Surrogate-model predictions

Q: What does surrogate r2SCAN+rVV10 give for a film of InSe(0001) [P63/mmc] on tetragonal ScVO4(100)?
A: The ideal work of separation is 0.3 J/m².

Q: What does surrogate r2SCAN+rVV10 give for a film of hexagonal TaS2(0001) on cubic Rb2PbCl6(111) (remark: this method failed a lab check: work of separation)?
A: The ideal work of separation is 0.2 J/m².

Task: estimate the surrogate r2SCAN+rVV10 result for P63/mmc Ru(10-10) on Fm-3m Co(110).
Answer: ideal work of separation 4.3 J/m²

Q: What does surrogate r2SCAN+rVV10 give for a film of tetragonal CuAl2(110) on cubic HfRu(110)?
A: The ideal work of separation is 3.4 J/m².